Rough figures, taken from calculations and perturbed at random

* TiO2, Ge on the Ti site paired with a Ti vacancy, q = -4, anatase: approximate r2SCAN (remark: The r2SCAN search in 96 sites also met a path whose top is at only about 2.0 eV) migration barrier (within the (1 0 -1) plane) 2.18 eV